| Formula | Method | Remark | Result |
|---|---|---|---|
| glassy Si0.58Ti0.19B0.15Al0.08O1.88 | ML-r2SCAN with HSE06's shift | a learned potential made the glass; this method failed a lab check | predicted Tauc optical gap 4.79 eV |
| non-crystalline Ga8S72Sb20 | ML-HSE06 | a learned potential made the glass | predicted energy gap excluding band tails 1.91 eV |